Source of all values: a machine-learned model estimating the named method's output, not calculations or measurements. Some random noise has been added.

System: Ni(111) on Ga2O3(0001) (corundum structure) with a sheet density of 6.2e14 H atoms per cm² between them (remark: this method failed a lab check: a work of adhesion's change between two substrates); functional: surrogate r2SCAN+rVV10; work of separation (relaxed separated slabs minus the joined interface, per unit area, with the impurity on its preferred side): about 1.1 J/m².
System: the Ca(001)/β-gallia-type Ga2O3(100) stack with Ti at a dose of 8.0e14 cm^-2 between the layers (remark: this method failed a lab check: a work of adhesion's change between two substrates); functional: surrogate r2SCAN+rVV10; relaxed interfacial work of separation: about 1.92 J/m².
If surrogate r2SCAN+rVV10 is used for the W(110)/rock salt-type MgO(001) junction incorporating B at an areal density of 13.6 nm^-2 (remark: this method failed a lab check: a work of adhesion's change between two substrates), the resulting relaxed separation work is 0.51 J/m².
System: an interface holding C impurities at 4.5e14 cm⁻² between Re(0001) and zircon-type YVO4(100) (remark: not checked against measurements); functional: surrogate r2SCAN; relaxed interfacial work of separation: 0.7 J/m2.
Method: surrogate r2SCAN+rVV10; property: relaxed work of adhesion; structure: AgMg(110) on Mg-ended MgB2(0001) (aluminium diboride structure) with 1.3e15 atoms/cm² of O where the two meet (remark: this method has passed no lab check, and failed one on pairs that react); value: 3.5 J/m2.
In the surrogate r2SCAN description of the interface between TiAl(101) and HfO2(101) (tetragonal zirconia structure) containing C at 3/4 monolayer coverage (remark: not checked against measurements), the interfacial work of separation is about 0.1 J/m2.
With the surrogate r2SCAN functional, the impurity-modified work of separation for the Rh(111)/WO3(010) (monoclinic tungsten trioxide structure) junction incorporating 7.2e14 H atoms per square centimetre (remark: not checked against measurements) works out to 0.50 J/m2.
The impurity-modified work of separation for the Tl(0001)-on-Ti-ended Ti2AlN(0001) (211 MAX structure) interface carrying 1.1e15 atoms/cm² of N (remark: not checked against measurements), according to surrogate r2SCAN, is about 0.9 J/m².
If you need the relaxed work of separation for an overlayer of Ag(111) on Nb2O5(111) (B-type pentoxide structure) with 7.9e14 atoms/cm² of B at the buried interface (remark: this method failed a lab check: a work of adhesion's change between two substrates), surrogate r2SCAN+rVV10 gives 0.96 J/m².
Result for an overlayer of Sn(100) on SnO2(101) (rutile structure) with 0.83 ML of H at the buried interface (remark: this method failed a lab check: a work of adhesion's change between two substrates), surrogate r2SCAN+rVV10 level, relaxed film-substrate work of separation: 0.36 J/m².
For the work of adhesion (energy per area to part the interface into relaxed surfaces, leaving the impurity where the energy is lower) of the Cd(0001)/ReB2(10-10) (rhenium diboride structure) stack with 0.69 ML of S between the layers (remark: not checked against measurements), surrogate r2SCAN yields 0.42 J/m².
For the Cu(111)/LiTaO3(10-10) (lithium niobate structure) interface with H impurities at 7.1e14 cm⁻² (remark: not checked against measurements), the work of separation (relaxed separated slabs minus the joined interface, per unit area, with the impurity on its preferred side) at the surrogate r2SCAN level of theory is 0.4 J/m².
For Mo(110) on rhombohedral perovskite-type LaAlO3(10-10) with 10.7 atoms of B per square nanometre trapped beneath the film (remark: not checked against measurements), we find the surrogate r2SCAN relaxed work of adhesion to be about 1.39 J/m².
The predicted work of separation (relaxed separated slabs minus the joined interface, per unit area, with the impurity on its preferred side) for the In(101)/LiF(110) (rock salt structure) junction incorporating 0.57 ML of B (remark: this method failed a lab check: a work of adhesion's change between two substrates), using surrogate r2SCAN+rVV10, is 0.59 J/m2.
